Rough figures, taken from calculations and perturbed at random

Task: estimate the approximate HSE06 result for the Sn_In-V_In complex in zinc-blende InP (remark: Sn_In–v_In can rearrange into a lower defect).
Answer: -1/-2 ionization level above the VBM 0.78 eV

Q: What does approximate HSE06 give for the first-neighbour pair formed by Zr occupying one Al site and Mg occupying one Al site in α-Al2O3?
A: The energy of the -1/-2 transition above the valence band top is 7.84 eV.

Q: What does approximate HSE06 give for the N_O substitutional defect and one Y atom in place of a host La atom side by side in hexagonal La2O3 in P-3m1?
A: The transition level above valence band (0/-1) is 2.22 eV.

Q: What does approximate HSE06 give for the As_N substitutional defect as a nearest neighbour of a single Al atom replacing Ga in wurtzite GaN in P63mc?
A: The transition level above valence band (+1/0) is 0.04 eV.

Q: What does approximate HSE06 give for a single C atom replacing N in the first coordination shell of the O-on-N substitution in wurtzite AlN in P63mc?
A: The +2/+1 thermodynamic level (from VBM) is -0.06 eV.

Task: estimate the approximate HSE06 result for a nearest-neighbor pair of interstitial H and F replacing an O atom in ZrSiO4 in I41/amd.
Answer: transition level above valence band (-1/-2) 6.56 eV

Task: estimate the approximate HSE06 result for the La_Zr-N_O pair in monoclinic ZrO2 (remark: the host may rearrange around La_Zr–N_O(+4)).
Answer: location of ε(+4/+3) above the valence band edge 0.83 eV

Q: What does approximate HSE06 give for interstitial C in diamond?
A: The E(-1/-2) − E_VBM is 5.58 eV.